Surrogate-model predictions (not first-principles results):

Calculations on an AlAs₀.₂₅P₀.₇₅/aluminum phosphide heterostructure on a (001) InP substrate with ML-HSE06 + spin-orbit coupling (remark: this method failed a lab check) yield a band offset CBM(AlP) − CBM(AlAs₀.₂₅P₀.₇₅) of -0.1 eV.
Calculations on amorphous Mo52P48 oxynitride with 64% N with ML-r2SCAN+rVV10 (remark: a learned potential made the glass) yield a Young's modulus (Y) of 128 GPa.
With ML-r2SCAN, we obtain for GeCrO4 (space group Cmmm) a bulk modulus of 259 GPa.
Calculations on amorphous W95O5 at 2.424 g/cm³ with ML-r2SCAN+rVV10 (remark: a learned potential made the glass) yield a Young's modulus (Y) of 271 GPa.